About these data: all values are estimated by a machine-learned model of the named method and are neither calculated nor measured. Some random noise has been added.

For the neutral-state binding energy for zircon, ZrSiO4 with the Cr-on-Si substitution sitting right next to an interstitial vanadium atom, the estimated HSE06 value is about 5.52 eV.
Method: estimated HSE06; property: pairwise binding energy; structure: monolayer MoS2 with the Al_Mo substitutional defect sitting right next to C on the S sublattice (remark: all defects neutral); value: 1.5 eV.
The estimated HSE06 functional places the defect-defect binding energy for one Cl atom in an interstitial position in the first coordination shell of the Zn interstitial in HfSiO4 (I41/amd) (remark: all defects neutral) at 5.0 eV.
The estimated HSE06 result for the defect-defect binding energy of the first-neighbour pair formed by substitutional Ta on the W site and the W monovacancy in monolayer WS2 (remark: all defects neutral) is about 0.1 eV.
For a single Au atom replacing Ti adjacent to the Cu interstitial in tetragonal SrTiO3, the association energy (energy released on pairing, with all species neutral) expected from estimated HSE06 is 2.4 eV.
With the estimated HSE06 functional, the neutral-pair binding energy (positive when the pair is more stable than its separate neutral parts) for a complex of Ba on the Ca sublattice and the C-on-F substitution at nearest-neighbour separation in fluorite CaF2 works out to about 0.0 eV.
The short answer is that the estimated HSE06 association energy (energy released on pairing, with all species neutral) for the 1NN complex of a single Ta interstitial with one Hf atom in an interstitial position in zinc-blende GaSb is 0.8 eV.
For an interstitial S atom in the first coordination shell of interstitial Sc in GeO2 (P42/mnm), we find the estimated HSE06 pair binding energy (energy of the isolated neutral defects minus that of the neutral pair) to be 2.4 eV.
For monolayer MoTe2 with an added Na atom on top of the layer sitting right next to Mg on the Te sublattice, we find the estimated HSE06 pair binding energy (neutral charge states, negative if unbound) to be 1.5 eV.
For the first-neighbour pair formed by Ru at an interstitial site and one Au atom in place of a host B atom in cubic BN (remark: all defects neutral), the estimated HSE06 defect-pair binding energy is about 4.65 eV.
Within estimated HSE06, the neutral-pair binding energy for substitutional P on the B site and Bi on the N sublattice in adjacent positions in the cubic BN lattice comes to -1.3 eV.
The pairwise binding energy for a complex of the H_O substitutional defect and an interstitial Mn atom at nearest-neighbour separation in Si2N2O (remark: all defects neutral), according to estimated HSE06, is 3.26 eV.
Estimated HSE06 puts the neutral binding energy (referenced to the two isolated neutral defects, positive if pairing is favoured) for a single Sc atom replacing W adjacent to Ag occupying one W site in monolayer WS2 at about 1.1 eV.
Using estimated HSE06, we find that the defect-pair binding energy (all species neutral, positive for attraction) for Sb on the Ga sublattice and an interstitial Li atom side by side in GaAs is about 0.07 eV.
The entry for one Pt atom in place of a host Mg atom adjacent to the Pt_Mg substitutional defect in MgO (Fm-3m) records the estimated HSE06 neutral binding energy (referenced to the two isolated neutral defects, positive if pairing is favoured) as about 1.1 eV.
